NaAlV3O8 [R-3m], (0001) surface, from the bulk band edges
functional: ML-DFT-HSE06
ionization energy: 5.21 eV

Rh2P on an AlP(110) substrate
functional: ML-r2SCAN with HSE06 band edges
remark: this method failed a lab check
ΦBn: 0.73 eV